Approximate values from a learned model for materials that may not exist (not first-principles results)

According to ML-r2SCAN meta-GGA, (Ge,Sn)Ox-inserted amorphous SiO2/HfO2 (inserted cations: 50% Ge, 50% Sn) (remark: a learned potential made the glass; this method failed a lab check; the HfO2 is largely crystalline) has a gate threshold voltage shift of -0.062 V.
At the ML-r2SCAN meta-GGA level, amorphous SiO2/HfO2 with an oxide layer of 75% Lu and 25% Sr (remark: a learned potential made the glass; this method failed a lab check; the HfO2 is largely crystalline) shows a gate threshold voltage shift of -0.497 V.
According to ML-r2SCAN meta-GGA, amorphous SiO2/HfO2 with an oxide layer of 75% Ge and 25% Ga (remark: a learned potential made the glass; this method failed a lab check; the HfO2 is largely crystalline) has a gate threshold voltage shift of -0.006 V.
According to ML-r2SCAN meta-GGA, amorphous SiO2/HfO2 with an oxide layer of 75% Tc and 25% Nb (remark: a learned potential made the glass; this method failed a lab check; the HfO2 is largely crystalline) has a gate threshold voltage shift of -0.192 V.
At the ML-r2SCAN meta-GGA level, (Ti,U)Ox-inserted amorphous SiO2/HfO2 (inserted cations: 75% Ti, 25% U) (remark: a learned potential made the glass; this method failed a lab check; the HfO2 is largely crystalline) shows a gate threshold voltage shift of -0.181 V.
According to ML-r2SCAN meta-GGA, (Ho,Zr)Ox-inserted amorphous SiO2/HfO2 (inserted cations: 50% Ho, 50% Zr) (remark: a learned potential made the glass; this method failed a lab check; the HfO2 is largely crystalline) has a gate threshold voltage shift of -0.209 V.
At the ML-r2SCAN meta-GGA level, amorphous SiO2/HfO2 with an oxide layer of 50% Li and 50% Y (remark: a learned potential made the glass; this method failed a lab check; the HfO2 is largely crystalline) shows a gate threshold voltage shift of -0.668 V.
At the ML-r2SCAN meta-GGA level, (Li,U)Ox-inserted amorphous SiO2/HfO2 (inserted cations: 50% Li, 50% U) (remark: a learned potential made the glass; this method failed a lab check; the HfO2 is largely crystalline) shows a gate threshold voltage shift of -0.594 V.
According to ML-r2SCAN meta-GGA, (La,Ti)Ox-inserted amorphous SiO2/HfO2 (inserted cations: 75% La, 25% Ti) (remark: a learned potential made the glass; this method failed a lab check; the HfO2 is largely crystalline) has a gate threshold voltage shift of -0.496 V.
At the ML-r2SCAN meta-GGA level, amorphous SiO2/HfO2 with an oxide layer of 75% Bi and 25% Li (remark: a learned potential made the glass; this method failed a lab check; the HfO2 is largely crystalline) shows a gate threshold voltage shift of -0.865 V.
At the ML-r2SCAN meta-GGA level, (B,Dy)Ox-inserted amorphous SiO2/HfO2 (inserted cations: 75% B, 25% Dy) (remark: a learned potential made the glass; this method failed a lab check; the HfO2 is largely crystalline) shows a gate threshold voltage shift of -0.230 V.
At the ML-r2SCAN meta-GGA level, (P,In)Ox-inserted amorphous SiO2/HfO2 (inserted cations: 75% P, 25% In) (remark: a learned potential made the glass; this method failed a lab check; the HfO2 is largely crystalline) shows a gate threshold voltage shift of -0.386 V.